Within ML-r2SCAN meta-GGA, RhTi3Zr2 (R-3m, rhombohedral) is found to have a predicted VBM–CBM gap of 0.00 eV.